Q: What does ML-DFT-r2SCAN give for a neutral vacant Cu site (VCu) in K₂Cu₂UTe₄ (C2/m) (μ_Cu at the Cu-rich limit)?
A: The E_f is 0.34 eV.